Estimated by a model fitted to DFT

Calculations on the Fe-on-Al substitution immediately neighbouring one O atom in place of a host N atom in wurtzite AlN with ML-HSE06 (remark: shallow levels aren't counted) yield a transition level below conduction band (0/-2) of 0.18 eV.
With ML-estimated HSE06, we obtain for La substituting for Hf and S occupying one O site on neighbouring sites in polar orthorhombic HfO2 (remark: shallow levels aren't counted) a distance of the +3/+1 level below the conduction band of 4.47 eV.
With ML-predicted HSE06, we obtain for silicon on the oxygen site beside nitrogen on the oxygen site in wurtzite ZnO (remark: shallow levels aren't counted) a +1/-1 transition level relative to the CBM (downward) of 0.53 eV.
Calculations on Ga at a site normally held by Hf and the S-on-O substitution side by side in Hf0.5Zr0.5O2 in hafnia's polar orthorhombic form, with Hf and Zr in alternate (001) planes with estimated HSE06 (remark: shallow levels aren't counted) yield a charge transition level (+5/+3) below the conduction band minimum of 4.33 eV.
Calculations on a complex of fluorine in place of one oxygen atom and sulfur on the oxygen site in cubic Y2O3 with ML-predicted HSE06 (remark: shallow levels aren't counted) yield an energy of the +3/+1 transition below the conduction band bottom of 4.2 eV.
With ML-estimated HSE06, we obtain for the As vacancy beside a Zr_Al substitution in zinc-blende AlAs (space group F-43m) (remark: shallow levels aren't counted) a -1/-2 transition level relative to the CBM (downward) of 0.04 eV.
Calculations on the O vacancy beside Cl on the O site in hafnon, HfSiO4 with ML-predicted HSE06 (remark: shallow levels aren't counted) yield a +1/0 level below the conduction band minimum of 1.62 eV.
With ML-predicted HSE06, we obtain for Cd replacing a Si atom paired with a Na interstitial in β-Si3N4 (remark: shallow levels aren't counted) a CBM-referenced depth of ε(-1/-3) of 0.06 eV.
With ML-estimated HSE06, we obtain for a single Fe interstitial in the first coordination shell of Te occupying one O site in rutile SnO2 (remark: shallow levels aren't counted) a depth of the +4/+3 level below the CBM of 2.31 eV.
Calculations on the Cl_C-K_C pair in 4H-SiC (space group P63mc) with ML-predicted HSE06 (remark: shallow levels aren't counted) yield a distance of the +4/+3 level below the conduction band of 2.84 eV.
With ML-predicted HSE06, we obtain for As substituting for Ga paired with Ta in place of one Ga atom in β-Ga2O3 (remark: shallow levels aren't counted) a +1/0 transition level relative to the CBM (downward) of 0.34 eV.
Calculations on a nearest-neighbor pair of a Zr atom occupying an In site and Mn at an In site in bixbyite In2O3 (space group Ia-3) with surrogate HSE06 (remark: shallow levels aren't counted) yield a charge transition level (+2/+1) below the conduction band minimum of 1.5 eV.